amorphous Si37V37La26 oxide / ML-HSE (remark: a learned potential made the glass) / estimated electronic gap counting tail states: 4.46 eV
amorphous Sb23As5Si72 / ML-r2SCAN+D3 (remark: a learned potential made the glass) / estimated energy gap excluding band tails: 1.47 eV
melt-quenched amorphous (TiO₂)₀.₄₂₁(SiO₂)₀.₄₀₉(Ta₂O₅)₀.₁₇ / ML-HSE (remark: a learned potential made the glass) / estimated electronic gap counting tail states: 4.45 eV
melt-quenched amorphous Y₁₈As₁₉Sb₁₈Te₃₂Se₁₃ (at.%) / ML-r2SCAN+D3 (remark: a learned potential made the glass) / estimated energy gap excluding band tails: 1.44 eV
melt-quenched amorphous (MgO)₀.₅₄₃(SiO₂)₀.₃₉₄(Sc₂O₃)₀.₀₄₃(Ta₂O₅)₀.₀₂₁ / ML-HSE (remark: a learned potential made the glass) / estimated electronic gap counting tail states: 5.40 eV
amorphous Sb28Si10Ge31S31 / ML-HSE (remark: a learned potential made the glass) / estimated energy gap excluding band tails: 1.60 eV
melt-quenched amorphous Ge₃₅Si₂₆Te₂₈S₁₁ (at.%) / ML-HSE (remark: a learned potential made the glass) / estimated energy gap excluding band tails: 1.55 eV
melt-quenched amorphous Ge₃₂Si₂₁Se₄₇ (at.%) / ML-HSE (remark: a learned potential made the glass) / estimated energy gap excluding band tails: 1.92 eV
amorphous Si15Sb11Se36Te38 / ML-HSE (remark: a learned potential made the glass) / estimated energy gap excluding band tails: 1.76 eV
melt-quenched amorphous Te₃₇Se₆₃ (at.%) / ML-HSE (remark: a learned potential made the glass) / estimated energy gap excluding band tails: 1.51 eV
melt-quenched amorphous Ge₁₆As₄Te₈₀ (at.%) / ML-HSE (remark: a learned potential made the glass) / estimated energy gap excluding band tails: 1.24 eV
melt-quenched amorphous Si₀.₅₇Al₀.₂₄Sr₀.₁₉O₁.₁₄₇N₀.₃₆₂ / ML-HSE (remark: a learned potential made the glass) / estimated electronic gap counting tail states: 4.46 eV
amorphous Si12S88 / ML-HSE (remark: a learned potential made the glass) / estimated energy gap excluding band tails: 3.42 eV
amorphous Al75Si19La6 oxide / ML-HSE (remark: a learned potential made the glass) / estimated electronic gap counting tail states: 5.43 eV
melt-quenched amorphous Ge₁₃S₈₇ (at.%) / ML-HSE (remark: a learned potential made the glass) / estimated energy gap excluding band tails: 3.23 eV
amorphous Sc62Al20Si18 oxide / ML-r²SCAN (remark: a learned potential made the glass) / estimated electronic gap counting tail states: 4.20 eV